Estimates from a network trained on simulations for possibly hypothetical materials (not simulated directly).

Within ML-r²SCAN+rVV10, glassy Ge13Si48Te39 (remark: a learned potential made the glass) is found to have a formation energy of 0.09 eV/atom.
glassy Si0.61Mg0.27Y0.12O0.668N0.668 was studied in ML-r²SCAN+rVV10 (remark: a learned potential made the glass), where its formation energy equals -2.13 eV/atom.
Within ML-r²SCAN+rVV10, amorphous Sb34Ge20Te46 (remark: a learned potential made the glass) is found to have a formation energy of 0.06 eV/atom.
Within ML-r²SCAN+rVV10, glassy K0.46Sr0.33Hf0.21O0.597N0.256 (remark: a learned potential made the glass) is found to have a formation energy of -2.11 eV/atom.
Within ML-r²SCAN+rVV10, amorphous Si54K27Na11P8 oxide (remark: a learned potential made the glass) is found to have a formation energy of -2.75 eV/atom.
glassy 47.1HfO2·15.9In2O3·25.5SnO2·11.5Ga2O3 was studied in ML-r²SCAN+rVV10 (remark: a learned potential made the glass), where its formation energy equals -2.56 eV/atom.
amorphous Ta31Ge13W14Bi42 was studied in ML-r²SCAN+rVV10 (remark: a learned potential made the glass), where its formation energy equals 0.23 eV/atom.
amorphous Hf63Nb19Zr9La9 oxide was studied in ML-r²SCAN+rVV10 (remark: a learned potential made the glass), where its formation energy equals -3.57 eV/atom.